Estimated by a model fitted to DFT

- fluorite ThO2(110) with a trigonal Pr2O3(01-11) overlayer: ML-predicted r²SCAN+rVV10 work of interfacial separation 1.27 J m-2